# Properties predicted by machine learning for real and hypothetical materials (not first-principles results)

We ran ML-r2SCAN meta-GGA on hexagonal Co6IrPt (P-6m2, no. 187) and found that its bulk modulus is 232 GPa.

When neutral V(Sr) in triclinic Sr2Ru7O18 (P-1, no. 2) (Sr-rich) is calculated with ML-r2SCAN meta-GGA, the formation energy is 8.20 eV.

We ran ML-HSE06 hybrid DFT on rhombohedral V3Sc4P9 (R3m, no. 160) and found that its estimated band gap is 0.00 eV.

We ran ML-r2SCAN+rVV10 on glassy Al12Te26S62 (remark: a learned potential made the glass) and found that its formation energy is -0.25 eV/atom.